# ML estimates for real and hypothetical materials

Si-Al-B-O-N glass (cation ratio Si:Al:B = 67:24:9, N/(N+O) = 0.18) | ML-r²SCAN+rVV10 (remark: a learned potential made the glass) | gravimetric density 2.48 g/cm3
triclinic CaFeAsO₅ (P-1, #2) | ML-r²SCAN+U and HSE06 | static dielectric constant κ 13.9
tetragonal BaCaMgZn (P4mm, #99) | ML-r²SCAN | estimated band gap 0.00 eV
hexagonal Ti₆Zn₉Tc₂Ni₃ (P6₃/mmc, #194) | ML-r²SCAN | electron-phonon resistivity at 300 K 112 μΩ·cm
monoclinic ZrSePo (P2₁/m, #11) | ML-HSE06 | estimated band gap 0.00 eV
monoclinic SrScTaO₅ (C2/c, #15) | ML-HSE06 | static dielectric constant κ 26.7
monoclinic Sr₂Ru₃O₁₀(100)/hexagonal SrCuAs(0001) | ML-r²SCAN+rVV10 (remark: this method failed a lab check) | interface separation energy 2.61 J/m^2
Rh16S7 (I-43m), neutral Rh vacancy, Rh-rich | ML-r²SCAN | ΔEf 0.29 eV
tetragonal K₂MgH₄(001)/orthorhombic SrZrO₃(010) | ML-r²SCAN+rVV10 with HSE06 band edges | valence-band offset (K₂MgH₄ minus SrZrO₃) 0.51 eV
Hf(0001)/Al-ended Ti₃AlC₂(0001) interface | ML-r²SCAN+rVV10 (remark: this method failed a lab check) | work of interfacial separation per unit area 3.60 J/m^2
monolayer phosphorene on Sn(101) | ML-r²SCAN+rVV10 with HSE06 band edges (remark: this method failed a lab check) | electron injection barrier 0.46 eV
orthorhombic RbDySiO₄ (Pnma, #62), neutral oxygen vacancy (VO), in the oxygen-rich limit | ML-r²SCAN | ΔEf 6.18 eV
NbSe₂/monolayer ZrS₃ | ML-r²SCAN+rVV10 | unrelaxed work of adhesion 0.27 J/m^2
orthorhombic BaNd₂S₄ (Pnma, #62) | ML-HSEsol (remark: without LO-TO splitting) | maximum zone-center phonon frequency (no LO-TO splitting) 323 cm^-1
bct indium metal, isolated Hf solute atom | ML-r²SCAN | dissolution energy from the elemental solute 0.12 eV
monoclinic CsKMn₂I₂Br₄ (C2/c, #15) | ML-r²SCAN+U+rVV10 | G-modulus 6.1 GPa
orthorhombic Ba₉Ce₂PuCo₃O₁₈ (Cmc2₁, #36) | ML-r²SCAN+U and HSE06 | static dielectric constant κ 20.2
RbNaPtCl6 (P312) | ML-r²SCAN+rVV10 | hole effective mass 10.9 m_0
SrₓCa₁₋ₓZrO₃ (x = 0.5)/CaZrO₃ heterojunction grown on BiLuO₃(001) | an ML model of a dielectric-dependent hybrid with spin–orbit coupling (remark: this method failed a lab check) | conduction-band offset (CaZrO₃ minus Sr₀.₅Ca₀.₅ZrO₃) 0.06 eV
orthorhombic Ba₂Ga₃Se₆ (Pbca, #61) | ML-r²SCAN | high-frequency dielectric constant ε∞ 5.92
cubic KCl(100)/monoclinic HfO₂(11-1) | ML-r²SCAN+rVV10 with HSE06 band edges | valence-band offset (KCl minus HfO₂) -0.41 eV
Bi(0001)/LiGaO₂(010) interface | ML-r²SCAN+rVV10 with HSE06 band edges | electron injection barrier 1.72 eV
monoclinic LiNbO₂F₂ (P2₁/c, #14) | ML-HSE06 | estimated band gap 5.24 eV
monoclinic (CH₃F)₂(Cl₂) (C2/m, #12), temperature: 300 K | ML-r²SCAN | isotopically pure lattice thermal conductivity 1.63 W m-1 K-1